Learned estimates of DFT results for materials that may not exist (not first-principles results).

Within ML-r²SCAN, the (110) surface of Zr2Nb3VO12 (Pnnm) (from the bulk band edges) is found to have an ionisation energy of 4.16 eV.
Within ML-r2SCAN+rVV10, the (110) surface plane of Na6CdI8 (Fm-3m) (from the bulk band edges) is found to have an ionisation energy of 6.15 eV.
The (010) surface plane of YMnFeO4 (P2_1/c) (from the bulk band edges) was studied in ML-HSE06, where its ionisation energy equals 5.42 eV.
Within ML-r2SCAN+rVV10, the (010) surface of NH4CaCl3 (Pmc21) (from the bulk band edges) is found to have an ionisation energy of 7.62 eV.
The (101) surface of BaIr4In2Ge4 (I-42m) (from the bulk band edges) was studied in ML-r2SCAN+rVV10, where its ionisation energy equals 3.67 eV.
Within ML-HSE06, the (0001) surface plane of MgSc2TiS6 (R-3) (from the bulk band edges) is found to have an ionisation energy of 6.28 eV.
The (100) surface of SnSeO4 (Cmce) (from the bulk band edges) was studied in ML-r²SCAN, where its ionisation energy equals 7.71 eV.
The (011) surface of Mg4Sb2O9 (P-1) (from the bulk band edges) was studied in ML-HSE06, where its ionisation energy equals 7.57 eV.